Estimated by a model fitted to DFT

Within estimated r²SCAN+rVV10, Fm-3m LaSb(100) on Fd-3m LaRu2(100) is found to have a separation work of 1.84 J/m2.

Within estimated r²SCAN+rVV10, face-centered cubic Al (111) deposited on tetragonal BaCu2O2 (100) (remark: this method failed a lab check: work of separation) is found to have a separation work of 1.23 J/m2.

Within estimated r²SCAN+rVV10, tetragonal VNi3 (001) deposited on CsCl-type PrMg (100) is found to have a separation work of 3.31 J/m2.

Within estimated r²SCAN+rVV10, P63/mcm Ti5Si3(10-11) on Cmmm Nb5B6(010) is found to have a separation work of 4.69 J/m2.